| Crystal | Symmetry | Method | Constant-volume specific heat (Cv, 298 K) [J/(g K)] |
|---|---|---|---|
| DyMgO3 | Pnma | ML-r2SCAN+U | 0.422 |
| ZnGeP | C2/m | ML-r2SCAN meta-GGA | 0.398 |
| As1 I1 Se1 | P-1 | ML-r2SCAN+rVV10 | 0.255 |
| Na1 Rb2 Te4 V1 | Fddd | ML-r2SCAN+rVV10 | 0.255 |
| As2 Sn1 Sr1 | Fdd2 | ML-r2SCAN meta-GGA | 0.269 |
| BiMgZnInO6 | Pna21 | ML-r2SCAN+U | 0.388 |
| O14 S1 Se1 Sn4 | P2_1/m | ML-r2SCAN+rVV10 | 0.429 |
| Na4 O6 Si3 Sr1 Te3 | R32 | ML-r2SCAN meta-GGA | 0.463 |
| HgCdOSe | C2 | ML-r2SCAN+rVV10 | 0.223 |
| Br1 P1 Ra2 | R-3m | ML-r2SCAN+rVV10 | 0.181 |
| Ga7 Mg1 O45 Ta7 Ti8 | P1 | ML-r2SCAN meta-GGA | 0.432 |
| Ba4V3B4As2O17 | P31 | ML-r2SCAN+U | 0.447 |
| As6 Hf4 Mn1 O24 | R-3 | ML-r2SCAN+U | 0.396 |
| Bi3 C3 Hg10 S33 Zn14 | Pnma | ML-r2SCAN+rVV10 | 0.303 |
| Ba2BiO2(PO4) | Cmc21 | ML-r2SCAN meta-GGA | 0.311 |
| Be2 Ca1 Po1 Sn2 Te4 | R-3m | ML-r2SCAN meta-GGA | 0.227 |